Sb(0001) on top of Hf-terminated SrHfO3(010) / ML-r2SCAN+rVV10 with HSE06 band edges / Schottky barrier Φ_n: 3.36 eV
Pt3Sn(111) on Hf-ended SrHfO3(101) (orthorhombic perovskite structure) / ML-r2SCAN+rVV10 with HSE06 band edges / Schottky barrier Φ_n: 3.24 eV